These calculated values have been blurred a little, so none is exact.

Result for the Zn0.0625Mg0.9375S0.0625Se0.9375–InP heterointerface (substrate: InP(110)), approximate HSE06 + SOC level, hole barrier from Zn0.0625Mg0.9375S0.0625Se0.9375 into InP: -1.21 eV.
The association energy (As(Si)^{•} + Si(C)^{×} -> (As(Si)-Si(C))^{•}, energy cost of separating the pair) obtained with approximate r2SCAN meta-GGA for As(Si)–Si(C) in 4H-SiC (remark: As_Si–Si_C(+1) can rearrange into a lower defect; As_Si–Si_C can rearrange into a lower defect) is about 0.71 eV.
We consider Pt migration by the interstitial mechanism in ZnSe (F-43m, zinc-blende, charge 0), for which the approximate r2SCAN meta-GGA three-dimensional migration energy is about 0.39 eV.
When O(C)–v(C) in 4H-SiC is treated with approximate HSE06 hybrid DFT, the association energy (neutral pair from neutral constituents, energy cost of separating the pair) is 2.73 eV.
Method: approximate r2SCAN+rVV10 with HSE06 band edges; property: hole barrier from CdP2 into InGaN2; structure: Pna21 CdP2(100) on Pmc21 InGaN2(010) [wurtzite (10-10)]; value: about 0.38 eV.
If you need the lowest energy found relative to the nearest-neighbour configuration for defects 4.18 Å apart in charge state +3 for Si(Sc)–v(O) in cubic Sc2O3 (Ia-3), approximate r2SCAN meta-GGA gives about 1.08 eV.
Modelling Zn substituting for Al or Ga at the Al0.5Ga0.5As/GaAs(001) interface (1.56·10¹⁴ at./cm²) with approximate r2SCAN meta-GGA, one finds that the dopant energy on the Ga lattice site in the second GaAs atomic layer from the interface, relative to the primary interface site is -0.03 eV.
